Estimates, from a fitted model

# ML-estimated hardness [GPa]; ML-estimated formation enthalpy [eV per atom]; ML-estimated atomic volume [Å³/atom]; ML-estimated Debye temperature [K]; ML-estimated thermal conductivity [W/(cm K)]
V2Co [Fd-3m], 7.4, -0.14, 12.65, 443, 0.17
SiNb2, 13.8, -0.61, 16.25, 484, 0.28
Fe2SiO4F2, 7.1, -2.44, 11.01, 558, 0.059
BaLaCuS3 [Pnma], 2.65, -1.97, 24.5, 265, 0.011
Pd1.37Pt1.63, 0.74, -0.03, 14.89, 258, 0.65
TaFe2B4, 19.7, -0.52, 8.71, 675, 0.25
Sm2Mn17, 6.0, -0.06, 14.62, 362, 0.041
Cd3S2Cl2, 0.75, -0.99, 23.8, 196, 0.011
P2Te3, 1.80, 0.04, 27.5, 176, 0.016
Cu1.1Pt0.83Pd0.14Bi0.9118Sb0.0582S2.96, 1.57, -0.40, 20.3, 215, 0.011
SeF4, 1.07, -1.68, 15.68, 184, 0.013
SrPrAgS3, 2.25, -1.84, 23.9, 263, 0.011
MnCoGePd, 4.36, -0.36, 13.43, 293, 0.22
Cu1.9364Ag0.1236Zn1.02Ge0.57Si0.41Se4, 3.12, -0.46, 21.6, 263, 0.015
SiSb2, 2.85, -0.01, 25.1, 245, 0.13
In3AsSe2, 2.42, -0.50, 28.2, 182, 0.036
Lu3TaO7, 10.1, -3.67, 12.75, 407, 0.014
HfYbTi, 1.75, -0.04, 24.3, 187, 0.09
La0.95Cr0.05N0.94, 8.9, -1.57, 17.97, 343, 0.033
Ga3P2, 6.1, -0.44, 20.3, 378, 0.074
CeTiS4, 2.86, -1.78, 21.4, 315, 0.011
BaCdSi, 2.61, -0.39, 29.3, 237, 0.018
ErMn2P2, 5.8, -1.02, 16.42, 360, 0.050
EuNdCuO3, 6.0, -2.84, 15.16, 329, 0.025
La2Ga, 1.91, -0.47, 30.5, 191, 0.041
Y4MnS6O, 3.78, -2.37, 20.0, 316, 0.018
Gd3Al5S12, 3.87, -1.75, 20.7, 356, 0.017
TaTiNbVW, 5.7, -0.08, 16.61, 304, 0.21
Al2.9285Ni1.988Cu0.0615Fe0.022, 13.7, -0.57, 13.51, 573, 0.69
Cs2Ga2O3, 3.42, -1.88, 20.9, 229, 0.015
PbLaCuSe3, 1.65, -1.16, 25.5, 194, 0.0070
SrErKSe3, 1.53, -2.08, 28.9, 225, 0.020